Output of a DFT surrogate for possibly hypothetical materials (not calculations):

HgAlPS (R3m, no. 160)
functional: ML-r2SCAN+rVV10, quasi-harmonic to first order
mean linear thermal expansion at 300 K by r2SCAN: 4.6 10⁻⁶/K

Rb3P (Fm-3m)
functional: ML-r2SCAN+rVV10, quasi-harmonic to first order
mean linear thermal expansion at 300 K by r2SCAN: 36.9 10⁻⁶/K

Ga8BiS7 (F-43m, no. 216)
functional: ML-r2SCAN
mean linear thermal expansion at 300 K: 10.0 ppm/K

Mg7Pd2Ag (P3m1, no. 156)
functional: ML-r2SCAN, quasi-harmonic to first order
mean linear thermal expansion at 300 K by r2SCAN: 16.8 10⁻⁶/K

Mg3CdTe4 (Cc, no. 9)
functional: ML-r2SCAN+rVV10
mean linear thermal expansion at 300 K: 5.2 ppm/K

FeNi3B2 (P6_422, no. 181)
functional: ML-r2SCAN
mean linear thermal expansion at 300 K: 9.5 ppm/K

MgGa6Sn (Amm2, no. 38)
functional: ML-r2SCAN, quasi-harmonic to first order
mean linear thermal expansion at 300 K by r2SCAN: 23.6 10⁻⁶/K

BeZn4Te5 (I-4, no. 82)
functional: ML-r2SCAN, quasi-harmonic to first order
mean linear thermal expansion at 300 K by r2SCAN: 8.9 10⁻⁶/K